Wherever a method is named below, the value is a machine-learned estimate of what it would give, not a calculation or measurement. Some random noise has been added.

With exchange and correlation described by ML-estimated HSE06, the defect-defect binding energy for an extra Ag atom between lattice sites and an interstitial Nb atom in adjacent positions in the Ge (Fd-3m) lattice (remark: all defects neutral) is about 0.67 eV.
Entry for the Si2Sn2V cluster in germanium (remark: all defects neutral): ML-estimated HSE06 cumulative binding energy = about 1.4 eV.
Modelling a single Li interstitial in the first coordination shell of a single Li interstitial in silicon with ML-estimated HSE06, one finds that the binding energy (drop in energy from two distant neutral defects to one neutral pair) is 0.9 eV.
For a system consisting of a pair of adjacent defects in SiGe comprising Ba on the Si sublattice and a single P atom replacing Ge, the ML-estimated HSE06 binding energy (cost of moving the two defects far apart, all species neutral) is 1.87 eV.
The predicted pairwise binding energy for the Fe_Si substitutional defect with an interstitial B atom as its nearest neighbour in SiGe, ordered as zinc blende (the real alloy is random) (remark: all defects neutral), using ML-estimated HSE06, is 3.4 eV.
For the total binding energy (fully separated minus clustered, neutral charge states throughout) for the vacancy-centred N2As2V cluster in Si, the ML-estimated HSE06 value is 8.6 eV.
The value we adopt for the ML-estimated HSE06 stepwise interstitial binding energy of interstitial N held at a vacant site bordered by two N in substitutional positions in silicon (remark: all defects neutral) is about 3.1 eV.
Within the ML-estimated HSE06 approximation, the binding energy (separated minus paired, all defects neutral) for the Al_i defect adjacent to a single Mo interstitial in silicon takes the value 1.1 eV.
We report the ML-estimated HSE06 neutral-pair binding energy (positive when the pair is more stable than its separate neutral parts) for a single Cl interstitial next to the Pd-on-Si substitution in Si (Fd-3m) as about 1.4 eV.
Property: interstitial binding energy (relative to the existing neutral cluster and a distant neutral interstitial, positive if bound); system: the complex formed when a single C interstitial joins a dopant-vacancy complex of composition Al2V in Ge (Fd-3m); ML-estimated HSE06 value: 5.66 eV.
